Gd2Ge2O7 (Fd-3m, #227) | ML-HSE06, on the structure from r2SCAN | electronic permittivity: 4.0
CaHgNi2O6 (P-6m2, #187) | ML-HSE | electronic permittivity: 6.4
Lu2Mo2O7 (I41/a) | ML-r2SCAN+U and HSE06 | electronic permittivity: 5.7
SnMo2O8 (P2/m) | ML-r2SCANh | electronic permittivity: 4.2
Rb2LiNp3O12 (R-3m, #166) | ML-r²SCAN | electronic permittivity by r2SCAN: 4.0
RaLi6Si6P11 (I4/m, #87) | ML-r²SCAN | electronic permittivity by r2SCAN: 8
Pt(PO4)F (Pnma, #62) | ML-HSE | electronic permittivity: 4.0
FeV3O9 (C2/c, #15) | ML-HSE | electronic permittivity: 4.0
Tb3ScS6 (C2/m) | ML-r2SCAN and r2SCAN+rVV10 | electronic permittivity: 6.2
SrTh3Cu2S8 (Cmcm, #63) | ML-r²SCAN | electronic permittivity by r2SCAN: 7.0
Ti7GeV16O56 (R-3, #148) | ML-HSE | electronic permittivity: 4.4
SbON (C2/m) | ML-r²SCAN | electronic permittivity by r2SCAN: 4.6
RbNbMo2Se6 (P-62m, #189) | ML-r²SCAN | electronic permittivity by r2SCAN: 10
Na3SbO3 (I-43m, #217) | ML-r²SCAN | electronic permittivity: 3.2
ZrPd2S6 (P-31m, #162) | ML-r²SCAN | electronic permittivity by r2SCAN: 15
SrTm2Ge2O8 (P-3, #147) | ML-HSE | electronic permittivity: 3.1